TiO2–TeO2 glass (53 mol% TiO2, 47 mol% TeO2)
functional: ML-r²SCAN+rVV10
remark: a learned potential made the glass
elastic modulus: 68 GPa